Cd2Pd3O8 in #166 by ML-HSE06 => predicted band-gap energy 2.6 eV
a-(SiO2)0.835(MgO)0.134(Ta2O5)0.031 by an ML model of a learned potential => mass density 2.6 g/cm³
Ni(001) bonded to CeO2(110) (fluorite structure) by ML-r2SCAN+rVV10 with HSE06 band edges => ΦBn 0.9 eV
Ac3Er4Al11Cu2Pt3 in C2/m by ML-r2SCAN+rVV10 => bulk elastic modulus 89 GPa